Estimated by a model fitted to DFT

HfZrO4 (space group Pc), C on Hf's site next to interstitial Li, an ordered alloy; ML-predicted DFT-HSE06 (remark: shallow levels aren't counted); trap level E_t − E_v (−1/−3) 4.65 eV
polar orthorhombic hafnium(IV) oxide (space group Pca2_1, No. 29), tin-for-hafnium substitution paired with a vacancy on the hafnium sublattice; ML-predicted DFT-HSE06; E_bind (> 0 is attractive) for E_F = E_v + E_g/2 0.28 eV
α-Al2O3 (space group R-3c), Fe on Al's site next to O on Al's site; ML-DFT-HSE06; E_bind (> 0 is attractive) for (Fe_Al–O_Al)⁻⁵ from Fe_Al⁻¹ + O_Al⁻⁴ 0.03 eV
alpha-quartz silicon(IV) oxide, cadmium-for-silicon substitution paired with a magnesium-for-silicon substitution; surrogate DFT-HSE06; E_bind (> 0 is attractive) for (Cd_Si–Mg_Si)⁻⁴ from Cd_Si⁻² + Mg_Si⁻² -2.59 eV
wurtzite AlN (space group P63mc), C on Al's site next to Sn on Al's site; estimated DFT-HSE06 (remark: shallow levels aren't counted); trap level E_t − E_v (−3/−4) 5.23 eV
tetragonal tin(II) oxide, antimony interstitial migration, -1 charge state; ML-predicted DFT-HSE06; migration barrier 0.78 eV
4H-carborundum, tungsten-for-silicon substitution paired with cobalt in an interstitial position; ML-estimated DFT-HSE06 (remark: shallow levels aren't counted); trap level E_t − E_v (+3/+2) 0.47 eV
zinc-blende Si0.5Ge0.5 (space group F-43m, No. 216), phosphorus-for-germanium substitution paired with lithium in an interstitial position, ordered alloy phase; estimated DFT-HSE06; E_bind (> 0 is attractive) for neutral pair from neutral constituents 0.18 eV
elemental silicon, substitutional platinum dopant paired with copper in an interstitial position; estimated DFT-HSE06; E_bind (> 0 is attractive) for (Pt_Si–Cu_i)⁺¹ from Pt_Si⁰ + Cu_i⁺¹ 0.49 eV
tetragonal germanium(IV) oxide, strontium-for-germanium substitution paired with fluorine in an interstitial position; estimated DFT-HSE06; E_bind (> 0 is attractive) for (Sr_Ge–F_i)⁰ from Sr_Ge⁰ + F_i⁰ 1.55 eV
indium gallium zinc oxide (space group P2/m, No. 10), sulfur-for-oxygen substitution paired with a tin-for-gallium substitution, ordered alloy phase; surrogate DFT-HSE06 (remark: shallow levels aren't counted); trap level E_t − E_v (+5/+3) 0.12 eV
orthorhombic disilicon dinitride oxide, platinum interstitial migration, +2 charge state; estimated DFT-r2SCAN; migration barrier 0.97 eV
diamond (carbon), substitutional indium dopant paired with a substitutional palladium dopant; ML-estimated DFT-HSE06 (remark: shallow levels aren't counted); trap level E_t − E_v (−2/−3) 5.2 eV
CaF2 (space group Fm-3m), C on Ca's site next to S on F's site; estimated DFT-HSE06; E_bind (> 0 is attractive) for neutral pair from neutral constituents 3.25 eV
HfSiO4 (space group I41/amd), Fe on Si's site next to Zn on Hf's site; estimated DFT-HSE06; E_bind (> 0 is attractive) for E_F = E_v + E_g/2 -0.36 eV
monoclinic zirconium(IV) oxide, scandium interstitial migration, +3 charge state; estimated DFT-r2SCAN; migration barrier 2.23 eV
magnesium monoxide, V_Mg-mediated Na_Mg diffusion, -3 charge state; ML-predicted DFT-r2SCAN; migration barrier 1.98 eV
cubic boron monoarsenide (space group F-43m, No. 216), phosphorus-for-boron substitution paired with a silicon-for-arsenic substitution; surrogate DFT-HSE06; E_bind (> 0 is attractive) for n-type limit, E_F = E_c 0.41 eV
wurtzite ZnO (space group P63mc), Cl on O's site next to interstitial Zn; ML-estimated DFT-HSE06; E_bind (> 0 is attractive) for neutral pair from neutral constituents -0.62 eV
bixbyite diindium trioxide, V_In-mediated Lu_In diffusion, -3 charge state; estimated DFT-r2SCAN; migration barrier 2.53 eV
beta-gallium sesquioxide (space group C2/m, No. 12), beryllium-for-gallium substitution paired with potassium in an interstitial position; ML-predicted DFT-HSE06; E_bind (> 0 is attractive) for n-type limit, E_F = E_c 1.05 eV
germanium, substitutional phosphorus dopant paired with a substitutional tellurium dopant; ML-DFT-HSE06; E_bind (> 0 is attractive) for neutral pair from neutral constituents 0.33 eV
GaAs (space group F-43m), Ge migration by the interstitial mechanism, zinc-blende, charge +4; estimated DFT-HSE06; migration barrier 1.72 eV
gallium monophosphide, tungsten-for-gallium substitution paired with beryllium in an interstitial position; surrogate DFT-HSE06; E_bind (> 0 is attractive) for (W_Ga–Be_i)⁺¹ from W_Ga⁺¹ + Be_i⁰ 0.84 eV